ML-HSE06+SOC predicts that the ZnCdSe (Zn content 43.75%)/In<sub>0.25</sub>Ga<sub>0.75</sub>As<sub>0.0625</sub>Sb<sub>0.9375</sub> heterojunction, (110) orientation, at the in-plane lattice constant of AlAs (remark: this method failed a lab check) has a conduction band offset of In<sub>0.25</sub>Ga<sub>0.75</sub>As<sub>0.0625</sub>Sb<sub>0.9375</sub> with respect to Zn<sub>0.4375</sub>Cd<sub>0.5625</sub>Se of 0.1 eV.

ML-HSE06+SOC gives the HgMgSe (Hg content 37.5%)/InP heterojunction, (001) orientation, at the in-plane lattice constant of GaP (remark: this method failed a lab check) a conduction band offset of InP with respect to Hg<sub>0.375</sub>Mg<sub>0.625</sub>Se of 0.3 eV.